Machine-learning estimates, not calculations

ML-HSE06 gives a defect pair of substitutional carbon on the nitrogen site and substitutional lanthanum on the gallium site (C_N–La_Ga) in GaN a binding energy of the complex (C_N¹⁻ + La_Ga⁰ ⇌ (C_N–La_Ga)¹⁻, positive means attraction) of -0.35 eV. surrogate HSE06 predicts that the complex formed by substitutional Mn on the C site and substitutional Zr on the C site in 4H-SiC has a binding energy of the complex (Fermi level at the valence band maximum, positive means attraction) of -0.53 eV. surrogate r²SCAN predicts that N_i diffusion in monoclinic HfO2 (-3 charge state) has a migration barrier of 2.29 eV. estimated HSE06 gives a defect pair of substitutional gallium on the silicon site and substitutional magnesium on the hafnium site (Ga_Si–Mg_Hf) in zircon-type HfSiO4 a binding energy of the complex (Fermi level in the middle of the gap, positive means attraction) of -0.7 eV. surrogate HSE06 gives Mo migration by the interstitial mechanism in GaP (F-43m) (zinc-blende, charge +2) a migration barrier of 1.43 eV. ML-HSE06 gives a defect pair of a palladium substitutional and a chlorine interstitial (Pd_Si–Cl_i) in Si a binding energy of the complex (Fermi level at the valence band maximum, positive means attraction) of 0.57 eV. surrogate HSE06 predicts that a defect pair of substitutional lanthanum on the aluminum site and substitutional silicon on the oxygen site (La_Al–Si_O) in α-Al2O3 (remark: shallow levels aren't counted) has a (0/1-) CTL below the CBM of 3.48 eV. surrogate r²SCAN predicts that H_i diffusion in bixbyite In2O3 (-1 charge state) has a migration barrier of 1.43 eV. surrogate HSE06 predicts that a defect pair of substitutional gallium on the indium site and substitutional nitrogen on the phosphorus site (Ga_In–N_P) in InP has a binding energy of the complex (Fermi level at the valence band maximum, positive means attraction) of -0.11 eV. ML-r²SCAN gives K migration by the vacancy mechanism in AlN (P63mc) (wurtzite, on Al's site, paired with a vacancy of Al, charge -5) a migration barrier of 2.76 eV. surrogate HSE06 predicts that a defect pair of substitutional beryllium on the titanium site and a carbon interstitial (Be_Ti–C_i) in tetragonal SrTiO3 has a binding energy of the complex (Be_Ti²⁻ + C_i¹⁺ ⇌ (Be_Ti–C_i)¹⁻, positive means attraction) of 1.12 eV. estimated HSE06 predicts that a defect pair of substitutional hafnium on the germanium site and substitutional lanthanum on the germanium site (Hf_Ge–La_Ge) in hexagonal GeO2 (remark: shallow levels aren't counted) has a (2+/1+) CTL below the CBM of 5.06 eV. ML-estimated r²SCAN predicts that V_Ti-mediated Ta_Ti diffusion in anatase TiO2 (-3 charge state) has a migration barrier of 2.93 eV. ML-estimated r²SCAN predicts that Zn_i diffusion in monoclinic ZrO2 (neutral) has a migration barrier of 2 eV. ML-estimated HSE06 predicts that a defect pair of substitutional molybdenum on the boron site and substitutional silicon on the nitrogen site (Mo_B–Si_N) in zinc blende BN (remark: shallow levels aren't counted) has a (0/1-) CTL above the VBM of 4.78 eV. ML-predicted HSE06 predicts that a defect pair of an iron interstitial and a potassium interstitial (Fe_i–K_i) in rutile SnO2 (P4_2/mnm, no. 136) has a binding energy of the complex (Fe_i⁰ + K_i¹⁺ ⇌ (Fe_i–K_i)¹⁺, positive means attraction) of 0.21 eV. ML-estimated HSE06 predicts that S on O's site next to Y on Mg's site in MgO (Fm-3m) has a binding energy of the complex (S_O⁰ + Y_Mg⁰ ⇌ (S_O–Y_Mg)⁰, positive means attraction) of 0.17 eV. ML-predicted HSE06 gives a defect pair of a chromium interstitial and a sodium interstitial (Cr_i–Na_i) in quartz (SiO2) (P3_221, no. 154) a binding energy of the complex (Cr_i⁰ + Na_i¹⁻ ⇌ (Cr_i–Na_i)¹⁻, positive means attraction) of 1.14 eV. surrogate HSE06 gives a defect pair of substitutional gallium on the yttrium site and substitutional hafnium on the yttrium site (Ga_Y–Hf_Y) in cubic Y2O3 (Ia-3, no. 206) (remark: shallow levels aren't counted) a (1-/2-) CTL above the VBM of 5.5 eV. ML-estimated r²SCAN gives S_i diffusion in diamond-cubic C (+2 charge state) a migration barrier of 2.88 eV. ML-HSE06 predicts that a defect pair of substitutional aluminum on the hafnium site and a hafnium-on-oxygen antisite defect (Al_Hf–Hf_O) in ordered Hf0.5Zr0.5O2 (Pc, no. 7) (an ordered alloy) has a binding energy of the complex (Fermi level in the middle of the gap, positive means attraction) of 2.7 eV. ML-estimated HSE06 predicts that a defect pair of substitutional arsenic on the oxygen site and a fluorine interstitial (As_O–F_i) in rhombohedral LaAlO3 (remark: shallow levels aren't counted) has a (6+/4+) CTL above the VBM of 0.73 eV. ML-estimated HSE06 predicts that Ga on O's site next to a vacancy of La in hexagonal La2O3 (P-3m1) (remark: shallow levels aren't counted) has a (4+/2+) CTL above the VBM of 1.27 eV. ML-estimated HSE06 predicts that a defect pair of substitutional iron on the gallium site and an oxygen-on-zinc antisite defect (Fe_Ga–O_Zn) in InGaZnO4 (P2/m, no. 10) (an ordered alloy) has a binding energy of the complex (Fe_Ga⁰ + O_Zn⁰ ⇌ (Fe_Ga–O_Zn)⁰, positive means attraction) of 0.37 eV.